Rough figures, taken from calculations and perturbed at random.

The VBO (first layer − the second layer) obtained with approximate dielectric-dependent hybrid+SOC for β-Al<sub>0.75</sub>Ga<sub>1.25</sub>O<sub>3</sub>/β-AlGaO<sub>3</sub>, (001) orientation, at the in-plane lattice constant of β-AlGaO<sub>3</sub> (remark: this method failed a lab check: barrier for holes) is 0.19 eV.
The approximate hybrid DFT (HSE06) number for the charge-state transition level (2+/0) under the CBM of S on O's site next to Ti on Hf's site in monoclinic HfO2 (P21/c) is about 3.64 eV.
Modelling In2Se3-oct on GaTe (remark: this method failed a lab check: barrier for holes) with approximate r2SCAN+rVV10 with HSE06 band edges, one finds that the VBO (bottom layer − the top layer) is 0.8 eV.
For oxygen diffusing interstitially in fcc Ni, the approximate DFT (r2SCAN) barrier to long-range migration in three dimensions is 0.8 eV.
